Compound & Symmetry & Theory & E_coh per atom [eV per atom] \\
\hline
GdAl23HfGe5O48 & Pm, no. 6 & ML-r²SCAN & 6.22 \\
Sr3Fe4O9 & R-3m, no. 166 & ML-r²SCAN & 5.33 \\